Formula & Functional & Remark & per-atom formation energy [eV atom⁻¹] \\
\hline
a-ZrSiYO$_{x}$N$_{y}$ (Zr:Si:Y = 50:25:25, O:N = 51:49) & ML-r²SCAN+rVV10 & a learned potential made the glass & -2.6 \\
a-Ta$_{0.61}$Ba$_{0.27}$Ge$_{0.12}$O$_{2.035}$ & ML-r²SCAN+rVV10 & a learned potential made the glass & -3.0 \\
a-Hf$_{0.68}$As$_{0.1}$Sb$_{0.03}$Te$_{0.19}$ & ML-r²SCAN+rVV10 & a learned potential made the glass & -0.5 \\
a-Ta$_{0.87}$Pb$_{0.13}$O$_{2.305}$ & ML-r²SCAN+rVV10 & a learned potential made the glass & -2.9 \\
amorphous In38Sn27Al22Zn13 oxide & ML-r²SCAN+rVV10 & a learned potential made the glass & -2.1 \\
a-Ge$_{0.21}$As$_{0.16}$Sb$_{0.41}$Se$_{0.22}$ & ML-r²SCAN+rVV10 & a learned potential made the glass & 0.0 \\
amorphous Sb19Ge12Te58Se11 & ML-r²SCAN+rVV10 & a learned potential made the glass & 0.0 \\
amorphous Hf55Ag34Zn11 oxide & ML-r²SCAN+rVV10 & a learned potential made the glass & -2.8 \\
a-B$_{0.96}$Al$_{0.04}$O$_{1.5}$ & ML-r²SCAN+rVV10 & a learned potential made the glass & -2.6 \\
a-YScZrHfO$_{x}$N$_{y}$ (Y:Sc:Zr:Hf = 63:21:9:7, O:N = 55:45) & ML-r²SCAN+rVV10 & a learned potential made the glass & -2.8 \\
a-In$_{0.28}$Bi$_{0.23}$Te$_{0.2}$S$_{0.29}$ & ML-r²SCAN+rVV10 & a learned potential made the glass & -0.3 \\
a-HfSiO$_{x}$N$_{y}$ (Hf:Si = 66:34, O:N = 30:70) & ML-r²SCAN+rVV10 & a learned potential made the glass & -2.1 \\
a-Ge$_{0.04}$Si$_{0.04}$Te$_{0.92}$ & ML-r²SCAN+rVV10 & a learned potential made the glass & 0.1 \\
a-Ga$_{0.37}$In$_{0.19}$S$_{0.44}$ & ML-r²SCAN+rVV10 & a learned potential made the glass & -0.6 \\
a-Ga$_{0.33}$Hf$_{0.16}$Si$_{0.13}$S$_{0.38}$ & ML-r²SCAN+rVV10 & a learned potential made the glass & -0.6 \\
a-Si$_{0.64}$Ta$_{0.36}$O$_{2.18}$ & ML-r²SCAN+rVV10 & a learned potential made the glass & -3.0 \\
a-Ir$_{0.94}$H$_{0.06}$ (2.508 g/cc) & ML-r²SCAN+rVV10 & a learned potential made the glass & 0.3 \\
a-Ta$_{0.54}$La$_{0.46}$O$_{2.04}$ & ML-r²SCAN+rVV10 & a learned potential made the glass & -3.4 \\
amorphous Zn30Sb18Ag15Si37 & ML-r²SCAN+rVV10 & a learned potential made the glass & 0.2 \\
Co$_{0.34}$Fe$_{0.33}$B$_{0.33}$ metallic glass & ML-r2SCAN & a learned potential made the glass & -0.1 \\
a-Ti$_{0.84}$Al$_{0.16}$O$_{1.92}$ & ML-r²SCAN+rVV10 & a learned potential made the glass & -3.3 \\
a-Al$_{0.91}$Lu$_{0.09}$O$_{1.5}$ & ML-r²SCAN+rVV10 & a learned potential made the glass & -3.3 \\
a-Sn$_{0.58}$Al$_{0.42}$O$_{1.79}$ & ML-r²SCAN+rVV10 & a learned potential made the glass & -2.3 \\
a-Si$_{0.74}$Mg$_{0.18}$Sr$_{0.08}$O$_{1.74}$ & ML-r²SCAN+rVV10 & a learned potential made the glass & -3.0 \\